Machine-learning estimates, not calculations

Formula & Symmetry & System & Method & Result \\
\hline
rutile GeO2 & P42/mnm & S on O's site next to interstitial Na & surrogate HSE06 & binding energy (positive if they attract) (S_O(+2) + Na_i(+1) → S_O–Na_i(+3)) -0.36 eV \\
rock-salt magnesia & - & boron–tin defect pair (B_Mg–Sn_Mg) & ML-predicted HSE06 & binding energy (positive if they attract) (B_Mg(0) + Sn_Mg(0) → B_Mg–Sn_Mg(0)) 1.67 eV \\
rutile SnO2 & P42/mnm & Y on Sn's site next to interstitial Ni & ML-estimated HSE06 & binding energy (positive if they attract) (Y_Sn(0) + Ni_i(+2) → Y_Sn–Ni_i(+2)) 1.17 eV \\
wurtzite GaN & P63mc & Ni on Ga's site next to Si on Ga's site & estimated HSE06 & binding energy (positive if they attract) (Ni_Ga(-1) + Si_Ga(+1) → Ni_Ga–Si_Ga(0)) 0.46 eV \\